Machine-learning estimates, not calculations

Formula	Symmetry	System	Theory	Result
hafnia	Pca21	strontium replacing hafnium neighboring a potassium interstitial defect	ML-predicted HSE06	E_bind (neutral pair from neutral constituents, energy cost of separating the pair) 4.93 eV
4H-silicon carbide	-	iodine replacing silicon neighboring a hydrogen interstitial defect	surrogate HSE06	E_bind (EF at midgap, energy cost of separating the pair) 1.28 eV